Values estimated by a neural network for materials that may not exist (not calculations)

With ML-r2SCAN+rVV10, we obtain for Sr3As6S4O8 [Cmcm] an energy difference between the first and second conduction bands of 0.03 eV.